Machine-learning estimates, not calculations

Crystal & Method & Remark & Result \\
\hline
Fm-3m La(100) on Fm-3m Na2Te(111) & ML-r²SCAN+rVV10 & this method failed a lab check: work of separation & work per unit area to separate the interface into two free surfaces 0.5 J m-2 \\
cubic TiN (100) with a hexagonal AlB$_2$ (10-12) overlayer & ML-r²SCAN+rVV10 & - & work per unit area to separate the interface into two free surfaces 1.9 J m-2 \\
rhombohedral RbSmS$_2$ (10-14) with a cubic NiSi$_2$ (111) overlayer & ML-r²SCAN+rVV10 & this method failed a lab check: work of separation & work per unit area to separate the interface into two free surfaces 0.7 J m-2 \\
tetragonal BaNb$_7$O$_9$ (001) with an orthorhombic BaPd (010) overlayer & ML-r²SCAN+rVV10 & - & work per unit area to separate the interface into two free surfaces 0.9 J m-2 \\
F-43m BAs(110) on R-3m KLaTe2(10-14) & ML-r²SCAN+rVV10 & - & work per unit area to separate the interface into two free surfaces 0.6 J m-2 \\
cubic LuMg (110) with a monoclinic Ni$_3$Sn$_4$ (001) overlayer & ML-r²SCAN+rVV10 & - & work per unit area to separate the interface into two free surfaces 2.6 J m-2 \\
MgB-ended aluminium diboride-type MgB$_2$ (10−14) covered by CuPd (110) & ML-r²SCAN+rVV10 & this method has passed no lab check, and failed one on pairs that react & reversible work per unit area to separate the interface into two free surfaces 3.2 J m-2 \\
cubic PbSe (100) with a cubic HfC (100) overlayer & ML-r²SCAN+rVV10 & this method failed a lab check: work of separation & work per unit area to separate the interface into two free surfaces 0.7 J m-2 \\